# A fitted model's guesses for materials that may not exist (not first-principles results)

The (110) surface of CsAlO2 in Fd-3m, #227 was studied in ML-DFT-r2SCAN, where its surface energy γ equals 1.06 J/m².

Within ML-DFT-r2SCAN, the (021) surface of KSi2As3 in C2/c, #15 (from the bulk band edges) is found to have an ionization energy of 4.17 eV.

Within ML-r²SCAN+rVV10, a dilute Cu solute in Bi in R-3m is found to have a heat of solution ΔH_sol from the pure element of 1.65 eV.

Li2BiGaS4 in P2/c, #13 was studied in ML-DFT-r2SCAN, where its static k value equals 56.4.

Within ML-r²SCAN+rVV10, CaB2O4 in P21/c, #14 is found to have a compression modulus of 149 GPa.

KSbF4 in P4/nmm was studied in ML-r²SCAN+U (remark: without LO-TO splitting), where its highest optical phonon frequency at Γ equals 558 cm^-1.

Na3WO3N in Pmn21, #31 was studied in ML-DFT-HSE06, where its estimated band gap Eg equals 5.06 eV.

Na13Ag2BiAs3P in C2/c was studied in ML-DFT-HSE06, where its E_f equals -0.42 eV/atom.